Output of a DFT surrogate (not first-principles results)

| Formula | Space group | Theory | Remark | Highest zone-center phonon frequency [cm⁻¹] |
|---|---|---|---|---|
| CaIF$_{7}$ | P2$_{1}$/m | ML-r2SCAN0 | without LO-TO splitting | 639 |
| Ca2LaTaO6 | P21/c | ML-r²SCAN | without LO-TO splitting | 768 |
| CSb$_{7}$ | P2/m | ML-r2SCAN+rVV10 | without LO-TO splitting | 810 |
| Rb$_{2}$Mn$_{3}$Se$_{4}$ | Ibam | ML-r2SCAN+rVV10 | without LO-TO splitting | 255 |
| Bi$_{3}$InMo$_{2}$O$_{12}$ | C2/c | ML-r2SCAN+U | without LO-TO splitting | 911 |
| Ba$_{3}$Na$_{6}$Li$_{2}$Ge$_{2}$S$_{11}$ | P$\bar{1}$ | ML-r2SCAN+rVV10 | without LO-TO splitting | 423 |
| SrErAgS$_{3}$ | Pc | ML-r²SCAN | without LO-TO splitting | 295 |
| BaGaO$_{2}$ | C2/m | ML-r2SCANh | without LO-TO splitting | 697 |
| K$_{3}$YSb$_{2}$O$_{6}$ | P$\bar{3}$m1 | ML-r²SCAN | without LO-TO splitting | 770 |
| KSr$_{4}$SiS$_{4}$ | Pban | ML-r²SCAN | without LO-TO splitting | 375 |
| Ba$_{2}$SrMgSb$_{2}$O | Immm | ML-r2SCAN+rVV10 | without LO-TO splitting | 371 |
| Cs3RbBe4Cl3F9 | I-4 | ML-r²SCAN | without LO-TO splitting | 940 |
| K$_{3}$LiCa$_{4}$Al$_{2}$(PO$_{4}$)$_{6}$ | C2 | ML-r²SCAN | without LO-TO splitting | 1177 |
| Fe$_{3}$Be | Pm$\bar{3}$m | ML-r²SCAN | without LO-TO splitting | 508 |
| YPt | Pnma | ML-r²SCAN | without LO-TO splitting | 171 |
| MnIrO$_{4}$ | I4$_{1}$/a | ML-PBEsol+U | without LO-TO splitting | 698 |